Rough figures, taken from calculations and perturbed at random

Calculations on C substituting O and migrating via a O vacancy with charge 0 in quartz-type GeO2 (unpaired electrons: 2) with approximate r2SCAN yield a rate-limiting migration barrier (in all three dimensions) of 2.34 eV. Calculations on interstitial He atoms [0] in CaF2 (Fm-3m) (fluorite-type) with approximate HSE06 yield a diffusion barrier (in all three dimensions) of 1.04 eV.